Output of a DFT surrogate for known or invented materials (not calculations):

With ML-r2SCAN+rVV10, we obtain for monoclinic InGa3N4(010) [wurtzite (11-20)] with a tetragonal Hf3Te2(001) overlayer (remark: this method failed a lab check) an ideal work of separation of 0.46 J/m^2.

Calculations on KTa3P3SO17 [C2/m] with ML-r2SCANh yield a high-frequency dielectric constant of 3.18.

With ML-r2SCAN+rVV10, we obtain for K2AgAsI6 [R-3] a hole mass of 0.53 m0.

With ML-r2SCAN, we obtain for Ba6SrCuSn8O24 [Amm2] an incompressibility of 156 GPa.

Calculations on amorphous As8Sb12S80 (at.%) with ML-r2SCAN+D3 (remark: a learned potential made the glass) yield a formation energy of 0.00 eV atom⁻¹.

With ML-r2SCAN with HSE06 band edges, we obtain for NbB on InP(001) (remark: this method failed a lab check) an Ec − EF at the interface of 0.41 eV.

Calculations on Tl4NiFe3(PO4)4 [Pm] with ML-r2SCAN+U (remark: without LO-TO splitting) yield a highest Γ-point phonon frequency of 1141 1/cm.

With ML-r2SCAN, we obtain for Y3Cu3RhPt2 [P-62m] a rigidity modulus of 36.6 GPa.

Calculations on the Sr0.5Ca0.5SnO3–KTaO3 heterointerface grown on LuYO3(001) with an ML model of a dielectric-dependent hybrid + SOC (remark: this method failed a lab check) yield a band offset CBM(KTaO3) − CBM(Sr0.5Ca0.5SnO3) of -0.18 eV.

With ML-RPBE, we obtain for a Nb5Si2Te2(1 0 0) slab [Cmce] a ΔE_N (RPBE) of 0.03 eV.

With ML-HSE06, we obtain for a (0 1 0)-oriented surface of cadmium diphosphide (CdP2) [Pna2_1] (from the bulk band edges) a VBM depth below vacuum of 5.23 eV.

With ML-r2SCAN, we obtain for a Pd5In4(0001) slab [P-3m1] a surface energy γ of 1.02 J/m^2.

Calculations on Ni(001) on LaScO3(001) (orthorhombic perovskite structure) with ML-r2SCAN+rVV10 with HSE06 band edges yield an Ec − EF at the interface of 2.32 eV.

With ML-HSE06, we obtain for AlTa3O9 [P-6c2] a high-frequency dielectric constant of 2.89.

Calculations on amorphous SiO2/HfO2 with a mixed-oxide dipole layer (75% Ti, 25% In) with ML-r2SCAN (remark: a learned potential made the glass; this method failed a lab check; the HfO2 is largely crystalline) yield a change in threshold voltage of -0.088 V.

With ML-r2SCAN, we obtain for ScGeCu4In2 [P4/mmm] a formation energy of -0.15 eV atom⁻¹.

With ML-r2SCAN, we obtain for a ScCrNi2(1 7 0) slab [Cmcm] an electron work function of 3.60 eV.

With ML-RPBE, we obtain for a Ti12In4SnC8(10-10) slab [P6_3/mmc] a RPBE-calculated adsorption energy E_ads for CO of -1.24 eV.

Calculations on LiGdSe2 [C222] with ML-r2SCAN and r2SCAN+rVV10 yield a static dielectric constant of 16.6.

With ML-r2SCAN with HSE06 band edges, we obtain for carbon at the antimony position in Li3Zn2SbO6 [C2/m] (remark: further charges may be stable) an E(-/0) - E_VBM of 1.61 eV.

With ML-r2SCAN, we obtain for ZrAlSr [P-62m] an estimated bandgap of 0.00 eV.

Calculations on an isolated Al impurity in chromium (Cr) [Im-3m] with ML-r2SCAN yield a solution energy E_sol (elemental solute reference) of -0.40 eV.

With ML-r2SCAN, we obtain for La3InBi2O9 [I2_12_12_1] (remark: without LO-TO splitting) a highest Γ-point phonon frequency of 587 1/cm.

Calculations on TaSN [P4/nmm] with ML-PBEsol + SOC yield a room-temperature resistivity of 59 micro-ohm cm.

With ML-PBEsol, we obtain for MgNi2IrB [Amm2] a room-temperature resistivity of 20.1 micro-ohm cm.

With ML-r2SCAN, we obtain for Mg2Ge3O8 [C2/m] an average lattice thermal conductivity κL at 300 K without isotope scattering (Boltzmann transport equation, r2SCAN) of 18.5 W/m·K.

Calculations on the (010) surface of Ba3GaO4F [Pnma] (from the bulk band edges) with ML-HSE06 yield a VBM depth below vacuum of 4.19 eV.

Calculations on an oxygen monovacancy in RbPa3O8 [R-3m] with ML-HSE06 (remark: further charges may be stable) yield an E(-/0) - E_VBM of 4.08 eV.

Calculations on Ti3Ga3BiO12 [R-3] with ML-PBEsol yield a static dielectric constant of 50.8.

Calculations on an a-SeO1.71N0.19 gate dielectric on WS2 monolayer with ML-r2SCAN with hybrid band edges (remark: a learned potential made the glass; this method failed a lab check) yield an electron injection barrier of 0.72 eV.

With an ML model of a dielectric-dependent hybrid + SOC, we obtain for the β-(In0.25Ga0.75)2O3–β-Al0.25In0.5Ga1.25O3 heterointerface grown on β-Al0.5Ga1.5O3(010) (remark: this method failed a lab check) a band offset CBM(β-Al0.25In0.5Ga1.25O3) − CBM(β-In0.5Ga1.5O3) of 0.20 eV.

Calculations on amorphous Si0.8Sc0.2O1.552N0.232 with an ML model of a learned potential yield a density (d) of 2.57 g/cm^3.